Predictions of a model fitted to DFT (not simulated directly).

According to ML-r²SCAN+rVV10, thallium(III) selenide (Tl2Se3) (C2/c) has a ΔE(VB1–VB2) of 0.10 eV.